compound, space group, system, method, surface energy [J/m2]
Ni4InSi, Pmc21, (010) surface, ML-r2SCAN meta-GGA, 1.67